crystal  symmetry  system  theory  remark  result
ErGa3 on CdSe(10-10)  -  -  ML-r²SCAN with HSE06 band edges  this method failed a lab check; 4f levels left out  Schottky barrier height for electrons -0.37 eV
silver tetrabromomercurate(0 0 1) surface  P2/m  -  ML-r²SCAN+rVV10  -  ionization potential (IP) 6.26 eV
P-3m1 CaMg2As2(0001) on I-4 Cu2ZnSnS4(001), fit 2  -  -  ML-r²SCAN+rVV10 with HSE06 band edges  -  barrier height for holes going from CaMg2As2 to Cu2ZnSnS4 0.38 eV
a-SiO2/a-HfO2 heterostructure with a ternary oxide interlayer of 50 cation% C and 50 cation% Mg at a cation sheet density of 10.9×10¹⁴ cm⁻²  -  -  ML-r²SCAN  a learned potential made the glass; this method failed a lab check; the HfO2 is largely crystalline  ΔVth -0.433 V
C3Hf2Nb2(2 0 -1) surface  C2/m  -  ML-RPBE  -  nitrogen adsorption energy calculated with the RPBE functional -1.73 eV
Mo(110) on BaO-ended BaTiO3(001) (cubic perovskite structure)  -  -  ML-r²SCAN+rVV10  this method failed a lab check  work of separation (WoS) 0.81 J m-2
Ag6LaSi2  P4/mmm  -  ML-r²SCAN  -  bulk modulus B0 97 GPa
CTi4(01-13) surface  P-3m1  -  ML-r²SCAN  -  work function Φ 3.98 eV
BCuMg14S16(1 0 1) surface  I-42m  from the bulk band edges  ML-r²SCAN  -  ionization potential (IP) 5.20 eV
amorphous Bi31Ge7Se62  -  -  ML-r²SCAN+rVV10  a learned potential made the glass  Young's modulus E 21.3 GPa
GeHf3O8  Immm  Ge and Hf on each other's sites, charge: 0  ML-r²SCAN  -  formation energy of a close antisite pair 0.67 eV
CdHf4N3(11-23) surface  R-3m  -  ML-r²SCAN  -  surface energy σ 1.70 J m-2
iridium  Fm-3m  dilute Pt solute  ML-r²SCAN  -  solution energy referenced to the solute's elemental chemical potential 0.26 eV
elpasolite Cs2F6GaK(3 3 1) surface  -  from the bulk band edges  ML-HSE06  -  ionization potential (IP) 8.74 eV
Co4MgOsTi4Zn6  P3m1  neutral vacancy on the magnesium sublattice (V_{Mg}), in the magnesium-rich limit  ML-r²SCAN  -  ΔEf 0.97 eV
amorphous Si47La27Al26 oxide  -  -  ML-r²SCAN  a learned potential made the glass  estimated electronic gap counting tail states 4.41 eV